In place of calculations or measurements, all entries below give a machine-learned model's estimate of what the named method would yield. Some random noise has been added.

For a vacancy decorated with one Bi and one B on adjacent substitutional sites in silicon, the total binding energy (fully separated minus clustered, neutral charge states throughout) at the estimated HSE06 level of theory is about 3.05 eV.
Estimated HSE06 predicts the pair binding energy (neutral charge states, negative if unbound) for the 1NN complex of interstitial Ni with one Hf atom in an interstitial position in SiGe to be 0.8 eV.
Evaluating the neutral binding energy (referenced to the two isolated neutral defects, positive if pairing is favoured) for a single H atom replacing Si next to P substituting for Ge in SiGe (F-43m) with estimated HSE06 gives 2.0 eV.
For Si containing substitutional Mg on the Si site and Cd on a host lattice site as nearest neighbours, the pair binding energy (energy of the isolated neutral defects minus that of the neutral pair) expected from estimated HSE06 is 1.41 eV.
Turning to SiGe with the Hf-on-Si substitution sitting right next to substitutional Fe on the Si site (remark: all defects neutral), the estimated HSE06 defect-pair binding energy amounts to 0.4 eV.
If you need the defect-pair binding energy for a single Br atom replacing Ge directly beside one O atom in place of a host Si atom in SiGe, ordered as zinc blende (the real alloy is random) (remark: all defects neutral), estimated HSE06 gives about 2.6 eV.
With the estimated HSE06 functional, the total binding energy for a single Al2Sn2V defect in Si (Fd-3m) (remark: all defects neutral) works out to 4.2 eV.
For the interstitial detachment energy (cost of moving the added interstitial far from the cluster, all species neutral) of a single Ta interstitial attached to a vacancy whose nearest neighbours include one Te in silicon, estimated HSE06 yields 3.2 eV.
